Rough figures, taken from calculations and perturbed at random.

The binding energy (positive if they attract) (between neutral defects) for a nearest-neighbor O_i–Ti_In pair in bixbyite In2O3 (Ia-3), according to approximate HSE, is 0.7 eV.
Within the approximate HSE approximation, the binding energy (positive if they attract) (between neutral defects) for a nearest-neighbor S_Ge–In_Ge pair in diamond-cubic Ge (Fd-3m) takes the value 1.53 eV.
What does approximate HSE give for the binding energy (positive if they attract) (between neutral defects) of a nearest-neighbor Be_B–Be_B pair in hexagonal BN? about 0.52 eV.
If approximate HSE is used for a nearest-neighbor Zn_In–C_P pair in zincblende InP (F-43m), the resulting binding energy (positive if they attract) (between neutral defects) is about -0.3 eV.
Density functional theory with approximate HSE puts the binding energy (positive if they attract) (between neutral defects) for a nearest-neighbor V_S–Ta_W pair in 2H-WS2 at about -0.3 eV.
The approximate HSE prediction for the binding energy (positive if they attract) (between neutral defects) of a nearest-neighbor Y_Al–Sc_Al pair in w-AlN is -0.33 eV.
For Ba on Hf's site next to W on Hf's site in monoclinic HfO2 (P21/c) (remark: the host may rearrange around Ba_Hf(0)), the binding energy (positive if they attract) (between neutral defects) expected from approximate HSE is 4.2 eV.
When a nearest-neighbor Li_i–Y_Hf pair in monoclinic HfO2 is treated with approximate HSE, the binding energy (positive if they attract) (between neutral defects) is about 5.4 eV.
At the approximate HSE level, the binding energy (positive if they attract) (between neutral defects) for a nearest-neighbor Zn_Al–Mg_Al pair in wurtzite AlN (P63mc) is about 0.07 eV.
When a nearest-neighbor P_Si–F_O pair in zircon (ZrSiO4) is treated with approximate HSE, the binding energy (positive if they attract) (between neutral defects) is about 3.05 eV.
If you need the binding energy (positive if they attract) (between neutral defects) for P on In's site next to Sn on In's site in zinc-blende InP (F-43m), approximate HSE gives 0.20 eV.
This section concerns a nearest-neighbor N_Si–Au_Si pair in diamond cubic Si, whose binding energy (positive if they attract) (between neutral defects) in approximate HSE is 1.75 eV.
The binding energy (positive if they attract) (between neutral defects) obtained with approximate HSE for a nearest-neighbor V_C–N_C pair in 4H-SiC is about 1.7 eV.
